Estimated by a model fitted to DFT

Crystal & Space group & System & Method & Remark & Result \\
\hline
cubic boron nitride & - & defect pair of a substitutional iron impurity at the boron site and a substitutional molybdenum impurity at the boron site (Fe$_{\mathrm{B}}$–Mo$_{\mathrm{B}}$) & ML-predicted DFT-HSE06 & shallow levels aren't counted & charge-state transition level (+3/+2) referenced to the VBM 0.76 eV \\
monoclinic HfO2 & P21/c & La on Hf's site next to Na on Hf's site & ML-DFT-HSE06 & shallow levels aren't counted & charge-state transition level (+1/0) referenced to the VBM 0.54 eV \\
hexagonal germania & - & defect pair of a substitutional yttrium impurity at the germanium site and a substitutional zirconium impurity at the germanium site (Y$_{\mathrm{Ge}}$–Zr$_{\mathrm{Ge}}$) & ML-estimated DFT-HSE06 & shallow levels aren't counted & acceptor ionization energy (0/-1) 2.12 eV \\
beta-silicon nitride & P6$_3$/m, No. 176 & defect pair of a substitutional niobium impurity at the silicon site and an interstitial lithium atom (Nb$_{\mathrm{Si}}$–Li$_{\mathrm{i}}$) & ML-estimated DFT-HSE06 & shallow levels aren't counted & charge-state transition level (+1/0) referenced to the VBM 3.24 eV \\